Estimates from a network trained on simulations for materials that may not exist.

Nb$_2$O$_5$(203) surface (Pmma), from the bulk band edges / ML-HSE / EA: 4.33 eV
KSn$_2$TeS$_3$(110) surface (I$\bar{4}$), from the bulk band edges / ML-r2SCAN+rVV10 / EA: 3.68 eV
Ba$_8$PtSi$_2$O$_{14}$(100) surface (C2), from the bulk band edges / ML-HSE / EA: 0.64 eV
HoBiO$_4$(110) surface (C2/c), from the bulk band edges / ML-r²SCAN (remark: 4f levels left out) / EA: 4.78 eV
C$_{11}$H$_{11}$NO$_6$(211) surface (I$\bar{4}$3m), from the bulk band edges / ML-HSE / EA: 2.51 eV
Ba$_4$AgAuO$_6$(011) surface (Cmcm), from the bulk band edges / ML-HSE / EA: 0.65 eV
CoTiO3 (R-3c), (0001) surface, from the bulk band edges / ML-r2SCAN+U / EA: 3.38 eV
GaBO3 (Pnma), (121) surface, from the bulk band edges / ML-r²SCAN / EA: 3.75 eV
MgCdSn$_2$P$_4$(112) surface (I$\bar{4}$), from the bulk band edges / ML-r²SCAN / EA: 4.16 eV
Mg$_4$N$_2$S(001) surface (Cmcm), from the bulk band edges / ML-r²SCAN / EA: 2.45 eV
Ga3AsS3 (P21/m), (001) surface, from the bulk band edges / ML-r2SCAN+rVV10 / EA: 4.71 eV
Rb$_6$PuO$_6$(10$\bar{1}$1) surface (R$\bar{3}$), from the bulk band edges / ML-r2SCAN+U / EA: 0.92 eV
BaMg4Cu2N4 (P-1), (100) surface, from the bulk band edges / ML-HSE / EA: 1.22 eV
V$_2$Cd$_3$Ga$_6$Ge$_4$O$_{25}$(110) surface (P2/m), from the bulk band edges / ML-HSE / EA: 4.51 eV
Fe$_2$HfSe$_5$(100) surface (Cmcm), from the bulk band edges / ML-HSE / EA: 4.79 eV
BiCrO$_4$Br(20$\bar{1}$) surface (C2/m), from the bulk band edges / ML-HSE / EA: 5.66 eV